A fitted model's guesses for materials that may not exist (not first-principles results).

Calculations on the (103) face of Pt2NiFe [P4/mmm] with ML-r2SCAN meta-GGA yield a work function of 4.80 eV.